# Learned estimates of DFT results for known or invented materials

With ML-r2SCAN meta-GGA, we obtain for Mg4In2O9 (P-3c1, #165) (for T = 300 K) an isotopically pure lattice thermal conductivity of 8.1 W/(m K).

With ML-r2SCAN+rVV10, we obtain for UCaK2Te6S13 (P-1, #2) (for T = 300 K) an isotopically pure lattice thermal conductivity of 0.52 W/(m K).

Calculations on Cs2MgF4 (I4/mmm) with ML-r2SCAN meta-GGA yield a mean lattice thermal conductivity with one isotope of each element at 300 K by the Boltzmann equation in r2SCAN of 2.52 W/(m K).

With ML-r2SCAN meta-GGA, we obtain for PtCaTeS6 (P312, #149) a mean lattice thermal conductivity with one isotope of each element at 300 K by the Boltzmann equation in r2SCAN of 6.2 W/(m K).

Calculations on SrLa2WO7 (P321) (at 300 K) with ML-r2SCAN meta-GGA yield an isotopically pure lattice thermal conductivity of 1.96 W/(m K).

Calculations on AlLi2Se2S (Cc, #9) (for T = 300 K) with ML-r2SCAN meta-GGA yield an isotopically pure lattice thermal conductivity of 4.3 W/(m K).

Calculations on Tl2Ge2Pd3PtS8 (Cc, #9) (for T = 300 K) with ML-r2SCAN meta-GGA yield an isotopically pure lattice thermal conductivity of 0.67 W/(m K).

With ML-r2SCAN meta-GGA, we obtain for CuSi2BAs4 (I-4) a mean lattice thermal conductivity with one isotope of each element at 300 K by the Boltzmann equation in r2SCAN of 36 W/(m K).

With ML-r2SCAN+U, we obtain for HfSr2O4 (Pbam, #55) (for T = 300 K) an isotopically pure lattice thermal conductivity of 6.9 W/(m K).

With ML-r2SCAN meta-GGA, we obtain for Au2MgAl2S5 (Cm) a mean lattice thermal conductivity with one isotope of each element at 300 K by the Boltzmann equation in r2SCAN of 2.66 W/(m K).

With ML-r2SCAN meta-GGA, we obtain for V2NbGd2RbCs2O12 (C2/c, #15) (temperature: 300) a mean lattice thermal conductivity with one isotope of each element at 300 K by the Boltzmann equation in r2SCAN of 1.08 W/(m K).

Calculations on EuSeO3Cl (Pnma, #62) (for T = 300 K) with ML-r2SCAN meta-GGA yield an isotopically pure lattice thermal conductivity of 1.25 W/(m K).

Calculations on Sr3Ga2N4 (Pnna) (at 300 K) with ML-r2SCAN meta-GGA yield an isotopically pure lattice thermal conductivity of 2.71 W/(m K).

Calculations on AlGe2Se (P-3m1, #164) (for T = 300 K) with ML-r2SCAN+rVV10 yield an isotopically pure lattice thermal conductivity of 21.1 W/(m K).

With ML-r2SCAN meta-GGA, we obtain for HgPtO3 (C2/m) a mean lattice thermal conductivity with one isotope of each element at 300 K by the Boltzmann equation in r2SCAN of 10.8 W/(m K).

Calculations on MnMg5S6 (C2/m, #12) (for T = 300 K) with ML-r2SCAN meta-GGA yield an isotopically pure lattice thermal conductivity of 6.6 W/(m K).

Calculations on Bi2ScLiCs2 (Ibam, #72) (for T = 300 K) with ML-r2SCAN meta-GGA yield an isotopically pure lattice thermal conductivity of 1.20 W/(m K).

Calculations on Eu2Sn2O7 (Fd-3m) (at 300 K) with ML-r2SCAN meta-GGA yield an isotopically pure lattice thermal conductivity of 7.2 W/(m K).

With ML-r2SCAN+U, we obtain for CaNiGeO4 (Pnma) (at 300 K) an isotopically pure lattice thermal conductivity of 8.5 W/(m K).

Calculations on Bi3NaSe5 (C2/m, #12) with ML-r2SCAN meta-GGA yield a mean lattice thermal conductivity with one isotope of each element at 300 K by the Boltzmann equation in r2SCAN of 0.74 W/(m K).

With ML-r2SCAN+U, we obtain for Sn2NiPtO6 (P21/c) (at 300 K) an isotopically pure lattice thermal conductivity of 8.0 W/(m K).

Calculations on CdAlMg2KP10 (Cc, #9) with ML-r2SCAN meta-GGA yield a mean lattice thermal conductivity with one isotope of each element at 300 K by the Boltzmann equation in r2SCAN of 1.74 W/(m K).

Calculations on MnGe4(AsO4)6 (R-3) (at 300 K) with ML-r2SCAN+U yield an isotopically pure lattice thermal conductivity of 2.73 W/(m K).

Calculations on ilmenite-type SnCaO3 (temperature: 300) with ML-r2SCAN meta-GGA yield a mean lattice thermal conductivity with one isotope of each element at 300 K by the Boltzmann equation in r2SCAN of 12.4 W/(m K).